Estimated by a model fitted to DFT

| Compound | Functional | Remark | Result |
|---|---|---|---|
| Fm-3m TaN(100) on top of R-3m RbTbS2(10-14) | estimated r²SCAN+rVV10 | this method failed a lab check: work of separation | interface separation energy 0.96 J/m2 |
| Pm-3m TbMg(111) on top of P4_2/mnm MgF2(101) | estimated r²SCAN+rVV10 | this method failed a lab check: work of separation | interface separation energy 1.11 J/m2 |
| Pbam Ru5Si3(110) on top of P4mm BaTiO3(110) | estimated r²SCAN+rVV10 | this method failed a lab check: work of separation | interface separation energy 1.59 J/m2 |
| P6_3mc CdSe(11-20) on top of R-3m RbTmO2(10-14) | estimated r²SCAN+rVV10 | - | interface separation energy 0.59 J/m2 |
| Im-3m Fe(110) on top of 6H SiC(0001)A | estimated r²SCAN+rVV10 | this method failed a lab check: work of separation | interface separation energy 3.05 J/m2 |
| P-3m1 SiTe2(01-11) on R-3m Bi4Se3(0001) | estimated r²SCAN+rVV10 | - | interface separation energy 0.26 J/m2 |
| P-31m Ta2N(10-10) on top of Fm-3m LaTe(100) | estimated r²SCAN+rVV10 | - | interface separation energy 1.92 J/m2 |
| P6/mmm HfB2(10-11) on top of Pnma NdGaO3(001) | estimated r²SCAN+rVV10 | this method failed a lab check: work of separation | interface separation energy 2.39 J/m2 |
| P63/mmc Ta2AlC(0001) on R-3m LaCuO2(11-20) | estimated r²SCAN+rVV10 | this method failed a lab check: work of separation | interface separation energy 1.71 J/m2 |
| I-4 ZnAl2Se4(100) on top of I4/mmm Ba2ZrS4(001) | estimated r²SCAN+rVV10 | - | interface separation energy 0.23 J/m2 |
| Ta(110) on MgF2(101) (rutile structure) | estimated r²SCAN+rVV10 | this method failed a lab check: a work of adhesion's change between two substrates | work of interfacial separation per unit area 0.94 J/m2 |
| P6/mmm CoSn(10-10) on P6422 TaSi2(10-11) | estimated r²SCAN+rVV10 | - | interface separation energy 3.1 J/m2 |